In place of calculations or measurements, all entries below give a machine-learned model's estimate of what the named method would yield. Some random noise has been added.

Applied to a substitutional indium atom at the interface between Hf2Cu and Si(110) (remark: an idealized interface), surrogate DFT-r2SCAN gives the best-site segregation energy as -1.18 eV.
Surrogate DFT-r2SCAN predicts the interface segregation energy (lowest-energy interface site minus semiconductor bulk site) for the ErBi/Si(111) heterointerface hosting beryllium occupying one Si site (remark: an idealized interface) to be -1.7 eV.
In the case of the Sb(0001)/TaN-ended TaN(11-21) (ε-TaN type) interface with 0.56 ML of nitrogen (remark: not checked against measurements), the work of separation from surrogate DFT-r2SCAN is 0.15 J/m².
For an Auᵢ-Au_Hf pair in monoclinic HfO₂, the complex binding energy (positive if bound) for neutral pair from neutral constituents at the surrogate DFT-HSE06 level of theory is 2.4 eV.
Based on surrogate DFT-r2SCAN, the interface segregation energy for a substitutional gallium atom at the interface that Si(001) forms with ZrVSi (remark: an idealized interface) is estimated at -0.8 eV.
What does surrogate DFT-HSE06 give for the Eb for neutral defects (positive = bound) of the sulfur-chromium pair (S_Si–Cr_i) in silicon (Si)? 0.8 eV.
Next is interstitial C neighboring S replacing O in C-type yttrium oxide, where surrogate DFT-HSE06 puts the pairing energy (neutral defects, positive means attraction) at 0.2 eV.
The entry for ruthenium at an interstitial site sitting between the amorphous Si0.2Ti0.8O2 film and the SiGe(001) surface (remark: an idealized interface; a learned potential made the glass) records the surrogate DFT-r2SCAN interfacial segregation energy (energy at the preferred interface site, taking the semiconductor interior as zero) as about 0.06 eV.
Method: surrogate DFT-HSE06; property: binding energy Eb (positive if bound) for neutral defects; structure: vanadium at an interstitial site next to a substitutional Bi impurity at the Zr site in zircon-type ZrSiO₄; value: 2.3 eV.
